A fitted model's guesses for known or invented materials.

formula; method; Gibbs energy of GB segregation [eV]
Bi in Ru at 850 K; ML-r2SCAN; -1.0
Zr in Ta at 800 K; ML-r2SCAN; -0.5
Pd in hcp Co at 650 K; ML-r2SCAN; -0.3
Ti alloyed with V (T = 750 K); ML-r2SCAN; -0.2